Machine-learning estimates, not calculations

Compound & Functional & Remark & Separation work [J/m²] \\
\hline
P-6m2 MoP(0001) on R-3c Ga2O3(01-12) & ML-r2SCAN+rVV10 & this method failed a lab check: work of separation & 2.93 \\
cubic YP(100)/tetragonal BaMoO$_4$(001) & ML-r2SCAN+rVV10 & this method failed a lab check: work of separation & 1.05 \\